Predictions of a model fitted to DFT for materials that may not exist.

Q: What does an ML model of the study of adsorption in HSE06+D4 (starting from r2SCAN's structures) give for the (021) surface of orthorhombic Cu3 Fe1 (space group Cmmm, orthorhombic)?
A: The COOH adsorption energy (HSE06+D4) is -1.32 eV.

Task: estimate the ML-r2SCAN+rVV10 result for cubic SrMg (110) grown on hexagonal Ti$_{2}$AlC (0001) (remark: this method failed a lab check).
Answer: work of separation 2.19 J/m^2

Task: estimate the ML-r²SCAN result for Sr2PtO4 (space group Cmce).
Answer: estimated electronic band gap 0.35 eV

Task: estimate the ML-r²SCAN result for Ca2MgZn6 (space group P-3m1).
Answer: B$_{0}$ 54 GPa

Task: estimate the ML-r²SCAN result for LaCuIr (space group Imma).
Answer: shear modulus 37.1 GPa

Task: estimate the ML-r²SCAN result for tetragonal Mo2 O4 Sr1 (space group P4/mmm, tetragonal).
Answer: estimated electronic band gap 0.00 eV

Q: What does ML-HSE06 + spin-orbit coupling give for an Al$_{0.5}$Ga$_{0.5}$As$_{0.875}$Sb$_{0.125}$/AlAsP (P content 31.25%) heterostructure, pseudomorphic on GaAs(001) (remark: this method failed a lab check)?
A: The CBO (second layer − the first layer) is -0.38 eV.

Task: estimate the ML-r2SCAN+rVV10 result for the tin (100)/diniobium carbide (01−12) (anti-CdI2 type) interface (remark: this method failed a lab check).
Answer: work of separation 2.75 J/m^2